{"formula": "WPdMn intermetallic", "sg": "P4/nmm, #129", "xc": "ML-r²SCAN", "interband imaginary permittivity ε″ at 5 eV": 10.8}
{"formula": "BaLaTa₃VAu₁₀", "sg": "Amm2, #38", "xc": "ML-r²SCAN", "interband imaginary permittivity ε″ at 5 eV": 8.21}
{"formula": "Au₂AgCu intermetallic", "sg": "P4/mmm, #123", "xc": "ML-r²SCAN", "interband imaginary permittivity ε″ at 5 eV": 4.37}
{"formula": "AuCu3-type NdPt₃", "xc": "ML-r²SCAN", "interband imaginary permittivity ε″ at 5 eV": 11.9}
{"formula": "TiPd₂Ag₈ intermetallic", "sg": "C2/m, #12", "xc": "ML-r²SCAN", "interband imaginary permittivity ε″ at 5 eV": 4.23}
{"formula": "HfAgSn₂ intermetallic", "sg": "P4/mmm, #123", "xc": "ML-r²SCAN", "interband imaginary permittivity ε″ at 5 eV": 8.9}
{"formula": "Hf₂Ir₉Al intermetallic", "sg": "P4/mmm, #123", "xc": "ML-r²SCAN", "interband imaginary permittivity ε″ at 5 eV": 12.5}
{"formula": "LaNiPtGa₂ intermetallic", "sg": "P4/nmm, #129", "xc": "ML-r²SCAN", "interband imaginary permittivity ε″ at 5 eV": 7.33}